{"formula": "1L-Sb2Te3 contacted by Cd(0001)", "xc": "ML-r²SCAN+rVV10 with HSE06 band edges", "remark": "this method failed a lab check", "φ_Bn [eV]": -0.31}
{"formula": "RbBaPS4", "sg": "Ibam", "xc": "ML-r²SCAN and r²SCAN+rVV10", "static dielectric constant ε_0": 8.1}
{"formula": "TiIr/Ge(110) interface", "xc": "ML-r²SCAN", "interface energy [J/m2]": 0.64}
{"formula": "Pb(001) on ε-TaN-structured TaN(10−11)", "xc": "ML-r²SCAN+rVV10", "remark": "this method failed a lab check", "separation work [J/m2]": 1.44}
{"formula": "Sr2Y2O5", "sg": "Ima2, no. 46", "xc": "ML-r²SCAN", "shear modulus [GPa]": 47.9}
{"formula": "Pd2Ag3Au2", "sg": "C2/m", "xc": "ML-r²SCAN", "enthalpy of formation [eV per atom]": -0.09}
{"formula": "YCoGe2Pd2", "sg": "I-4, no. 82", "xc": "ML-r²SCAN, quasi-harmonic to first order", "average linear CTE at 300 K (r2SCAN) [ppm/°C]": 11.7}
{"formula": "BaCa2H5F", "sg": "P4/nmm, no. 129", "xc": "ML-r²SCAN", "effective mass of electrons [m_e]": 0.66}
{"formula": "amorphous Sb14Se86", "xc": "an ML model of a learned potential", "mass density [g/cm³]": 4.53}
{"formula": "ScRuSi", "sg": "P4/nmm", "xc": "ML-HSE", "predicted energy gap [eV]": 0.00}
{"formula": "solid solution of potassium in gold at a temperature of 550 K", "xc": "ML-r²SCAN", "grain boundary segregation free energy [eV]": -0.98}
{"formula": "Ho0.5Ti0.5O1.07N0.46/GaN heterojunction", "xc": "ML-r²SCAN with hybrid band edges", "remark": "a learned potential made the glass; this method failed a lab check; 4f levels left out", "ΔE_c (insulator relative to the semiconductor) [eV]": 0.61}
{"formula": "a-Ti0.67Ge0.18Ga0.15", "xc": "ML-r²SCAN+rVV10", "remark": "a learned potential made the glass", "mass density [g/cm³]": 5.24}
{"formula": "CuNi2VS4", "sg": "P-42m, no. 111", "xc": "ML-HSE", "predicted energy gap [eV]": 1.16}
{"formula": "CsScMo2O8", "sg": "P2/c, no. 13", "xc": "ML-HSE", "electronic part of the relative permittivity (ε_el)": 3.37}
{"formula": "Sc4Ga7SiPt21(11-20) slab", "sg": "R3m, no. 160", "xc": "ML-r²SCAN", "E_ads(S) from r2SCAN [eV]": -2.02}
{"formula": "Ba2CuAu6Tl", "sg": "C2/m, no. 12", "xc": "ML-HSE", "predicted energy gap [eV]": 0.00}
{"formula": "KCaH21C12N4O11", "sg": "C2/m, no. 12", "case": "T/K = 300", "xc": "ML-r²SCAN", "κ_L (isotopically pure) [W m-1 K-1]": 1.35}
{"formula": "Al0.8125Ga0.1875As0.125P0.875–GaP0.6875As0.3125 heterointerface (substrate: GaP(001))", "xc": "ML-HSE06 + spin-orbit coupling", "remark": "this method failed a lab check", "electron barrier from the first layer into the second layer [eV]": 0.49}
{"formula": "Li2TiF6", "sg": "P-3m1", "case": "(10-12) surface", "xc": "ML-r²SCAN+U+rVV10", "surface energy σ [J/m2]": 0.41}
{"formula": "Cs2Se2O7", "sg": "P21, no. 4", "xc": "ML-r²SCAN", "effective mass of electrons [m_e]": 0.78}
{"formula": "NiCu2GeP4(010) slab", "sg": "Pmn21, no. 31", "xc": "ML-r²SCAN", "work function Φ [eV]": 5.06}
{"formula": "pseudo-scheelite CsReO4", "xc": "ML-r²SCAN", "effective mass of electrons [m_e]": 6.8}
{"formula": "Ni2B/CdS(0001) interface", "xc": "ML-r²SCAN", "interface energy [J/m2]": 1.42}
{"formula": "a-SiO2/a-HfO2 (oxide layer: 50% Bi + 50% La)", "xc": "ML-r²SCAN", "remark": "a learned potential made the glass; this method failed a lab check; the HfO2 is largely crystalline", "ΔV_th [V]": -0.713}
{"formula": "Nd2AuP2O", "sg": "C2/m, no. 12", "case": "V_Nd[0], Nd-rich regime", "xc": "ML-r²SCAN", "formation energy E_f [eV]": 5.83}
{"formula": "ZrRh4Al3(11-23) slab", "sg": "R-3m, no. 166", "xc": "ML-BEEF-vdW, on RPBE's structures", "BEEF-vdW chlorine adsorption energy E_ads [eV]": -1.83}
{"formula": "BaLa2", "sg": "P4/nmm, no. 129", "xc": "ML-r²SCAN", "predicted energy gap [eV]": 0.00}
{"formula": "Ca4NbMg5", "sg": "P4/mmm, no. 123", "xc": "ML-r²SCAN", "shear modulus [GPa]": 18.7}
{"formula": "Zn4MnSe5", "sg": "R3m, no. 160", "xc": "ML-r²SCAN", "average linear thermal expansion coefficient at 300 K [ppm/°C]": 7.3}
{"formula": "olivine Mn2GeS4", "xc": "ML-r²SCAN", "hole effective mass [m_e]": 1.23}
{"formula": "melt-quenched amorphous Hf0.75Ge0.13Ta0.12Ox", "xc": "ML-r²SCAN with HSE06's shift", "remark": "a learned potential made the glass; this method failed a lab check", "predicted optical band gap (Tauc) [eV]": 5.11}